| formula | symmetry | system | theory | ionization energy [eV] |
|---|---|---|---|---|
| tetragonal cobalt iron fluoride (CoFe2F8) | I-42m | (110) slab, from the bulk band edges | ML-DFT-HSE06 | 9.39 |
| monoclinic K2B(SeO4)2·2H2O(100) surface | P21/c | from the bulk band edges | ML-DFT-HSE06 | 8.06 |
| orthorhombic Li2Ge4O9(101) surface | Pca21 | from the bulk band edges | ML-DFT-r2SCAN | 7.74 |
| Ca2GeS4 | Pnma | (110) surface, from the bulk band edges | ML-DFT-HSE06 | 7.31 |
| RuGeTe | P21/c | (010) surface, from the bulk band edges | ML-DFT-HSE06 | 5.29 |
| trigonal BaZrAs2O8(0001) surface | P-3m1 | from the bulk band edges | ML-DFT-r2SCAN | 5.62 |
| CsKRuF6 | Cm | (010) surface, from the bulk band edges | ML-DFT-HSE06 | 6.56 |
| orthorhombic rubidium fluoride (RbF) | Cmcm | (010) slab, from the bulk band edges | ML-DFT-r2SCAN | 6.02 |
| monoclinic magnesium zinc beryllium nitride (MgZnBe4N4) | P2/m | (110) slab, from the bulk band edges | ML-DFT-HSE06 | 4.92 |
| monoclinic calcium bismuth sulfide (CaBiS3) | P21/c | (10-1) slab, from the bulk band edges | ML-DFT-HSE06 | 5.18 |
| orthorhombic cesium silver arsenide (Cs2AgAs) | Cmcm | (010) slab, from the bulk band edges | ML-DFT-r2SCAN | 1.87 |
| monoclinic cobalt(III) chloride (CoCl3) | C2/c | (31-1) slab, from the bulk band edges | ML-r²SCAN+U | 8.08 |
| rhombohedral potassium hafnium ruthenium bromide (K4HfRuBr12) | R3m | (01-18) slab, from the bulk band edges | ML-r²SCAN+rVV10 | 6.02 |
| trigonal hafnium zirconium oxide (Hf2ZrO6) | P-31m | (2-1-11) slab, from the bulk band edges | ML-DFT-HSE06 | 8.17 |
| monoclinic C12H6Br2Tl2CoN8(22-1) surface | C2/c | from the bulk band edges | ML-DFT-HSE06 | 6.67 |
| monoclinic H2TeCl6(110) surface | C2/c | from the bulk band edges | ML-DFT-HSE06 | 7.78 |
| tetragonal Be6SiC4(110) surface | P-4m2 | from the bulk band edges | ML-DFT-r2SCAN | 4.42 |
| monoclinic C6H2At3OK(001) surface | C2/c | from the bulk band edges | ML-r²SCAN+rVV10 | 4.91 |
| orthorhombic lead indium chloride (PbInCl3) | Pnma | (001) slab, from the bulk band edges | ML-r²SCAN+rVV10 | 5.85 |
| triclinic Ba21In14HgAs28P2(100) surface | P-1 | from the bulk band edges | ML-r²SCAN+rVV10 | 3.57 |
| orthorhombic magnesium cadmium oxide (Mg5CdO6) | Ccce | (110) slab, from the bulk band edges | ML-DFT-HSE06 | 5.64 |
| rhombohedral Tl2Pb(CrO4)2(10-11) surface | R-3m | from the bulk band edges | ML-r²SCAN+rVV10 | 5.97 |
| tetragonal CuAl2AsTe2(116) surface | I-4m2 | from the bulk band edges | ML-r²SCAN+rVV10 | 4.91 |
| triclinic Li2Al2Zn2Ag2GeS9(111) surface | P1 | from the bulk band edges | ML-r²SCAN+rVV10 | 6.28 |
| orthorhombic barium aluminum vanadium sulfide (Ba3AlVS7) | Pnma | (001) slab, from the bulk band edges | ML-DFT-HSE06 | 5.47 |
| monoclinic Cu2N2O7(11-1) surface | C2/m | from the bulk band edges | ML-r²SCAN+U | 7.38 |
| CaMg3VCl10 | P-1 | (01-1) surface, from the bulk band edges | ML-r²SCAN+U | 6.04 |
| tetragonal barium orthosilicate (Ba2SiO4) | I4/mmm | (301) slab, from the bulk band edges | ML-DFT-r2SCAN | 4.05 |
| orthorhombic Ca2PN3(110) surface | Cmc21 | from the bulk band edges | ML-DFT-HSE06 | 4.09 |
| rhombohedral potassium ruthenium osmium oxide (K2RuOsO6) | R3 | (2-1-13) slab, from the bulk band edges | ML-DFT-HSE06 | 5.47 |
| monoclinic Ba3Ca2Si2N6(100) surface | C2/c | from the bulk band edges | ML-DFT-r2SCAN | 1.75 |
| orthorhombic ordered Hg0.5Zn0.5Te(100) surface | Pmn21 | from the bulk band edges | ML-DFT-HSE06 | 5.28 |